Machine-learning estimates, not calculations

Fm-3m HfN(100) on Fm-3m GdSb(100); estimated r²SCAN+rVV10; work of separation: 1.8 J/m²
Pm-3m ZrRu(110) on I41/amd TiO2(112); estimated r²SCAN+rVV10 (remark: this method failed a lab check: work of separation); work of separation: 2 J/m²
hexagonal NbN (10-10)/MnIr (110); estimated r²SCAN+rVV10; work of separation: 3.1 J/m²
I4/mcm Hf2Si(101) on P2/c YTaO4(010); estimated r²SCAN+rVV10 (remark: this method failed a lab check: work of separation); work of separation: 1.6 J/m²
Bi<sub>2</sub>Te<sub>3</sub> (0001)/SrCuAs (0001); estimated r²SCAN+rVV10; work of separation: 0.9 J/m²
Li<sub>2</sub>O (111)/AgScO<sub>2</sub> (0001); estimated r²SCAN+rVV10; work of separation: 1.2 J/m²
Pt (111)/Bi<sub>2</sub>O<sub>3</sub> (010); estimated r²SCAN+rVV10 (remark: this method failed a lab check: work of separation); work of separation: 1 J/m²
Mg<sub>2</sub>Sn (110)/CaWO<sub>4</sub> (101); estimated r²SCAN+rVV10; work of separation: 0.8 J/m²